Estimates for ideal, clean interfaces

With ML-r2SCAN+rVV10, we obtain for a BaTe₂(112)/KBr(100) junction a work of separation of 0.3 J/m².